Estimated by a model fitted to DFT

monoclinic Ga$_{2}$O$_{3}$ (100) on AlNbO$_{4}$ (001)
functional: ML-predicted r2SCAN+rVV10
separation work: 0.82 J/m^2

Al3Sc(111) on Ni2B(101) (CuAl2 structure)
functional: ML-predicted r2SCAN+rVV10
remark: this method has passed no lab check, and failed one on pairs that react
ideal work of separation (W$_{sep}$): 3.78 J/m^2

Ga (001) on Co$_{2}$MnSi (110)
functional: ML-predicted r2SCAN+rVV10
separation work: 2.66 J/m^2

P-3m1 TiSe2(0001) on I41/amd TaBO4(100)
functional: ML-predicted r2SCAN+rVV10
remark: this method failed a lab check: work of separation
separation work: 0.31 J/m^2

Nb$_{2}$AlC (10-10) on CuRhO$_{2}$ (10-14)
functional: ML-predicted r2SCAN+rVV10
remark: this method failed a lab check: work of separation
separation work: 3.6 J/m^2

LiTl (111) on wurtzite CuI (0001)B
functional: ML-predicted r2SCAN+rVV10
remark: this method failed a lab check: work of separation
separation work: 0.47 J/m^2

Fe$_{4}$N (100) on CuInS$_{2}$ (110)
functional: ML-predicted r2SCAN+rVV10
remark: this method failed a lab check: work of separation
separation work: 2.37 J/m^2

Ge (110) on BeS (110)
functional: ML-predicted r2SCAN+rVV10
separation work: 0.66 J/m^2